A fitted model's guesses for possibly hypothetical materials (not simulated directly)

Compound, Space group, Case, Theory, Surface formation energy [J/m^2]
Mg2GaSbN4(010) surface, Pmn2_1, -, ML-DFT (r2SCAN), 1.30
Zn3O2S(110) surface, Pmc2_1, -, ML-DFT (r2SCAN), 0.68
Th5CN4(01-15) surface, R-3m, -, ML-DFT (r2SCAN), 1.33
Cu2(NH2)F3(001) surface, Pmmn, -, ML-DFT (r2SCAN), 0.19
LiBi2Sb3O11(100) surface, Pn-3, -, ML-DFT (r2SCAN), 1.12
CoTe(0001) surface, R3m, -, ML-DFT (r2SCAN), 0.37
La13In2, P-1, (02-1) surface, ML-DFT (r2SCAN), 0.74
MgGeN2(102) surface, I-42d, -, ML-r2SCAN+rVV10, 2.31